pretty sure the ML-estimated Debye temperature of Ga3Rh4Sn13 is 294 kelvins
Update: Ti0.97Zr0.03Ni1.024Sn ML-estimated Debye temperature θ_D is 430 kelvin.
B3F27SeSn6 (RT): ML-estimated band-gap energy = 4.2 eV
By comparison, the ML-estimated atomic volume Ω of BiGe2KO6 is 15.3 Å³.